Estimates, from a fitted model

Columns: ML-estimated elastic stiffness c_11 [GPa]; ML-estimated melting temperature T_m [K]; ML-estimated Young's modulus [GPa]; ML-estimated Debye temperature [kelvin]
Pb₃V₀.₄Rh₀.₆O₄.₈ | 80 1158 57 200
Pb₀.₆₈Ag₀.₃₂Se | 80 1037 48 150
YbVMo | 150 1406 90 220
Ru₀.₉₄Rh₀.₀₆ | 544 2395 470 540
S₄VY | 100 1393 57 290
PbMg0.29Nb0.71O3 | 150 1467 130 340
Mo₀.₉₅Fe₀.₀₅ | 430 2582 310 450
Cl₄Cs₂I₄K₂Si | 19 617 13 120
Cl₆SiZn | 21 360 17 190
H₂Ni | 220 902 160 590
Co₄MgNdO₁₂Ta₂ | 290 1855 200 480
As₄Pd₃ | 160 941 100 250
Al₀.₈Co₆.₃₂W₀.₆₁₆Mo₀.₂₆₄ | 280 1495 260 460
Cr₀.₉₈Fe₀.₀₂ | 350 2104 280 610
B₂Co₂DyS | 300 1828 220 460
CsI₂Rb | 25 850 15 120
CaLiF3 | 130 1180 110 550
Zr2As2W4O21 | 150 1543 100 360
cubic Fe₀.₉₉₇₇Au₀.₀₀₂₃ (space group Fm3̄m, cubic) | 220 1783 210 470
Mn3Al2C3O12 (space group Ia-3d) | 250 1394 160 620
La₀.₁₄Y₀.₈₆F₃ | 180 1413 120 420
Hf₅Si₃ | 290 2824 240 350
BrClSr | 62 1027 39 210
AgBiCs₂F₆ | 73 947 39 200
CMo | 618 2913 546 760
Al0.32Ga0.48Co6.32Mo0.88 | 270 1435 240 450
F₄MgXe | 56 631 36 240
F2 (space group P63/mmc) | 6.7 76.5 9 160
GeMo₂O₈ | 130 1063 80 370
Cd₂Ge | 90 711 66 230
Cr2.98Ni0.02Si (space group Pm-3n) | 410 2032 350 700
DyFe₄Y | 140 1510 120 320